Estimates, from a fitted model

Table. ML-estimated bandgap [eV].
Cd3SbS4Br 2.34
CaHg(OCN)₄ 4.12
PPr₂Sc₃Se₁₀ 1.24
Ag₂Si₂S₅ (Cmcm, orthorhombic) 2.98
NaCa₂YSe₇O₁₈ 4.47
Ba₁.₈₈Pb₀.₁₂ZnCu₂Se₂O₂ (I4/mmm, tetragonal) 1.99
K₂Hg₃O₄ 2.50
LaPr0.63Nd2.37S6 2.17
In₂Ag₀.₉₇Cu₀.₀₃S₃.₅ 1.72
LaCoSO 0.98
Rb₄Sn₃Pd₃S₁₂ 1.70
Al0.94B0.06N 5.92
Ba₀.₂Sr₀.₈I₂O₆ 4.25
LiAuS₂ 1.35
P63/mmc Cd3CoP3 0.74
Ca₂.₉₈Sr₀.₀₂GeO 0.82
Cs2RbFeF6 4.01
InTlSe3 1.41
Na3NdI6 3.50
In0.1Ga0.9Sb 0.63
I-42d Cu0.68Ag0.3Ga0.05In0.95Te2 0.93
Cd0.75Zn0.25Te 1.63
EuBiMo₂O₉ 3.06
Nd₄Se₃S₄ 1.67